Output of a DFT surrogate for known or invented materials (not calculations):

Compound & Symmetry & Case & Method & Remark & Result \\
\hline
CaTa$_2$Ge$_2$ & Immm, orthorhombic & Vac$_\text{Ta}^{0}$ center, Ta-rich & ML-r2SCAN & - & formation energy E$_f$ 2.3 eV \\
NaPbB$_5$O$_9$ & P2$_1$/c, monoclinic & F$_\text{O}$ center & ML-r2SCAN with HSE06 band edges & further charges may be stable & transition level ε(+1/0) measured from the VBM 4.4 eV \\
PaSc$_2$ & C222, orthorhombic & - & ML-r2SCAN & - & incompressibility 64 GPa \\
AgInS2 & Pna21 & Mg on In's site & an ML model of the study of a defect (r2SCAN, against HSE06's band edges) & further charges may be stable & formation energy of the defect with the Fermi level at mid-gap, under growth conditions that favour it 0.5 eV \\